Calculated results with some random noise added

{"compound": "Al2O3", "space_group": "R-3c", "system": "N migration by the interstitial mechanism, corundum, charge +3", "method": "approximate r2SCAN", "remark": "r2SCAN's barrier changed by +0.36 eV from the smaller supercell to the larger, so it may not be converged in the cell's size", "migration barrier (in all three dimensions) [eV]": 3.38}
{"compound": "CaF2", "space_group": "Fm-3m", "system": "Au migration by the interstitial mechanism, fluorite-type, charge +1", "method": "approximate r2SCAN", "migration barrier (in all three dimensions) [eV]": 1.01}
{"compound": "rutile SnO2", "space_group": "#136", "system": "silver interstitial migration, +1 charge state", "method": "approximate r2SCAN", "migration barrier (along [0 0 1]) [eV]": 0.26}
{"compound": "ZnSe", "space_group": "F-43m", "system": "As migration by the interstitial mechanism, zinc-blende, charge +1", "method": "approximate r2SCAN", "migration barrier (in all three dimensions) [eV]": 0.87}
{"compound": "diamond-cubic C", "space_group": "#227", "system": "beryllium interstitial migration, +2 charge state", "method": "approximate HSE06", "migration barrier (in all three dimensions) [eV]": 1.6}
{"compound": "polar orthorhombic HfO2", "space_group": "#29", "system": "V_Hf-mediated La_Hf diffusion, -5 charge state", "method": "approximate r2SCAN", "remark": "The r2SCAN search in 96 sites also met a path whose top is at only about 2.7 eV", "migration barrier (within the (0 1 0) plane) [eV]": 3.7}
{"compound": "β-Ga2O3", "space_group": "#12", "system": "nickel interstitial migration, +1 charge state, unpaired electrons: 1", "method": "approximate r2SCAN", "migration barrier (along [0 1 0]) [eV]": 0.18}
{"compound": "bixbyite Y2O3", "space_group": "#206", "system": "lithium interstitial migration, +1 charge state", "method": "approximate r2SCAN", "migration barrier (in all three dimensions) [eV]": 0.96}
{"compound": "bixbyite Sc2O3", "space_group": "#206", "system": "hydrogen interstitial migration, -1 charge state", "method": "approximate r2SCAN", "migration barrier (in all three dimensions) [eV]": 1.54}
{"compound": "wurtzite GaN", "space_group": "#186", "system": "potassium interstitial migration, +1 charge state", "method": "approximate HSE06", "migration barrier (within the (0 0 1) plane) [eV]": 0.74}